Estimates from a network trained on simulations for real and hypothetical materials:

When the (111) surface of Fe7CoGePt7 [Im-3m] is calculated with ML-DFT (r2SCAN), the *CO adsorption energy ΔE from r2SCAN is -1.5 eV.
We ran ML-RPBE on orthorhombic Mg3Se (112) [Cmcm] and found that its E_ads of OH (RPBE) is -1.6 eV.
We ran ML-RPBE on the (2-1-16) surface of Hf13TaGe3C8 [R3] and found that its adsorption energy of atomic hydrogen at the GGA-RPBE level is -1.0 eV.
When tetragonal YRu2Si2N (001) [I4/mmm] is calculated with an ML model of the study of adsorption in HSE06+D4 (starting from r2SCAN's structures), the ΔE_ads of F (HSE06-D4) is -2.0 eV.
When orthorhombic Sc2SnO5 (110) [Cmcm] is calculated with ML-RPBE, the adsorption energy of atomic oxygen at the GGA-RPBE level is 2.8 eV.
When rhombohedral NiS (0001) [R-3m] is calculated with an ML model of the study of adsorption in HSE06+D4 (starting from r2SCAN's structures), the E_ads of CO (HSE06+D4) is -0.3 eV.
When tetragonal AlPt6Zn (112) [P4/mmm] is calculated with ML-DFT (r2SCAN), the meta-GGA (r2SCAN) adsorption energy for *H is -0.6 eV.
We ran ML-RPBE on tetragonal Mg2IrPt (100) [P4_2/nmc] and found that its adsorption energy of atomic carbon at the GGA-RPBE level is 1.8 eV.
We ran an ML model of the study of adsorption in HSE06+D4 (starting from r2SCAN's structures) on tetragonal PdIn (101) [P4/mmm] and found that its E_ads of CO (HSE06+D4) is -0.8 eV.
When the (001) surface of Pd2Ag3 [Cmcm] is calculated with an ML model of the study of adsorption in HSE06+D4 (starting from r2SCAN's structures), the ΔE_ads of O (HSE06-D4) is 1.9 eV.
We ran ML-RPBE on cubic C3SnO4 (110) [Pm-3m] and found that its adsorption energy of atomic chlorine at the GGA-RPBE level is 0.4 eV.
We ran ML-DFT (r2SCAN) on tetragonal Fe14CoGaGe4 (130) [I-4] and found that its *OH adsorption energy ΔE from r2SCAN is -0.9 eV.